tetragonal CuMgNi [I4mm, No. 107] by ML-DFT-r2SCAN → minimum principal-axis bare plasma energy ħω_p,min 5.95 eV
NbNi8CuGa2 [P4/mmm] by ML-DFT-r2SCAN → minimum principal-axis bare plasma energy ħω_p,min 2.23 eV
V4Ga2N [I41/amd] by ML-r²SCAN+rVV10 → minimum principal-axis bare plasma energy ħω_p,min 1.53 eV
Y2Mg6Ti4In3Ni2 [P4/n] by ML-DFT-r2SCAN → minimum principal-axis bare plasma energy ħω_p,min 1.54 eV
triclinic AlCu4VZn12 [P-1, No. 2] by ML-DFT-r2SCAN → minimum principal-axis bare plasma energy ħω_p,min 3.33 eV
tetragonal Ni2YZr2 [I4/mmm, No. 139] by ML-DFT-r2SCAN → minimum principal-axis bare plasma energy ħω_p,min 3.70 eV
V4ZnAl [P4/mmm] by ML-DFT-r2SCAN → minimum principal-axis bare plasma energy ħω_p,min 1.54 eV
tetragonal CrMnSb2 [P4/mmm, No. 123] by ML-DFT-r2SCAN → minimum principal-axis bare plasma energy ħω_p,min 4.62 eV
tetragonal C5Ga4Hf [P4/mmm, No. 123] by ML-DFT-r2SCAN → minimum principal-axis bare plasma energy ħω_p,min 1.56 eV
CaMgSn2 [Pnma] by ML-DFT-r2SCAN → minimum principal-axis bare plasma energy ħω_p,min 1.74 eV
orthorhombic Ge9Ni39S3V2 [Cmme, No. 67] by ML-DFT-r2SCAN → minimum principal-axis bare plasma energy ħω_p,min 1.13 eV
orthorhombic AlCaZn [Imm2, No. 44] by ML-DFT-r2SCAN → minimum principal-axis bare plasma energy ħω_p,min 3.41 eV
orthorhombic Mn5Zr6 [Immm, No. 71] by ML-DFT-r2SCAN → minimum principal-axis bare plasma energy ħω_p,min 1.94 eV
Zr2PtPd2 [P4/mbm] by ML-DFT-r2SCAN → minimum principal-axis bare plasma energy ħω_p,min 3.23 eV
tetragonal Ca2Ge2Mg5Sc [P4/mbm, No. 127] by ML-DFT-r2SCAN → minimum principal-axis bare plasma energy ħω_p,min 2.32 eV
tetragonal Au4La5Pt [P4/mmm, No. 123] by ML-DFT-r2SCAN → minimum principal-axis bare plasma energy ħω_p,min 4.38 eV
rhombohedral Ga7Pd8Sc2Te2Y [R3m, No. 160] by ML-DFT-r2SCAN → minimum principal-axis bare plasma energy ħω_p,min 2.11 eV
orthorhombic Mn2Pt3TeZn8 [Cmmm, No. 65] by ML-r²SCAN+rVV10 → minimum principal-axis bare plasma energy ħω_p,min 2.72 eV
tetragonal Ga2Mg4Y [P42/mnm, No. 136] by ML-DFT-r2SCAN → minimum principal-axis bare plasma energy ħω_p,min 3.66 eV
orthorhombic Au2Cu6InPt3 [Immm, No. 71] by ML-DFT-r2SCAN → minimum principal-axis bare plasma energy ħω_p,min 5.10 eV
hexagonal AuPd9Ta2 [P6/mmm, No. 191] by ML-DFT-r2SCAN → minimum principal-axis bare plasma energy ħω_p,min 2.29 eV
tetragonal Al2CuTi [P4/mmm, No. 123] by ML-DFT-r2SCAN → minimum principal-axis bare plasma energy ħω_p,min 4.13 eV
orthorhombic Ag6CaSc5 [Immm, No. 71] by ML-DFT-r2SCAN → minimum principal-axis bare plasma energy ħω_p,min 4.20 eV
ScMnPt6 [P4/mmm] by ML-DFT-r2SCAN → minimum principal-axis bare plasma energy ħω_p,min 4.85 eV